Surrogate-model predictions (not calculations):

Calculations on Sr(AsF6)2 in P-4m2 with ML-r2SCAN+rVV10 shifted to the HSE06 gap yield a direct absorption edge (α = 1 μm⁻¹) of 8.52 eV.
With ML-r2SCAN, we obtain for La4PdIn12 in Im-3m an optical dielectric constant (imaginary part, 633 nm) of 24.6.
Calculations on CsBiF2Br6 in R-3 with ML-r2SCAN + spin-orbit coupling yield a spin splitting of the valence band of 0.00 meV.
Calculations on lithium chloride (LiCl) in Fm-3m with ML-r2SCAN+rVV10 yield a B/G ratio of 1.49.
Calculations on Sr4Hf3GeO12 in P-1 with ML-r2SCAN shifted to the HSE06 gap yield an Abbe number of 47.7.
With ML-HSE06, we obtain for Li2OsO2Br4 in I4/mmm a predicted minimum vertical gap between the valence and conduction bands of 2.47 eV.
With ML-r2SCAN, we obtain for the (3 1 0) facet of Cs2SrSnO4 in I-4 (from the bulk band edges) an EA of 1.18 eV.
Calculations on Ca9In6P4N8 in Pnnm with ML-r2SCAN+rVV10 and r2SCAN yield a max. polar LO freq. of 638 cm-1.